ML estimates (not first-principles results).

| Compound | Theory | Remark | Dens. [g/cc] |
|---|---|---|---|
| amorphous Zn84Se16 oxide | ML-r²SCAN+rVV10 | a learned potential made the glass | 5.3 |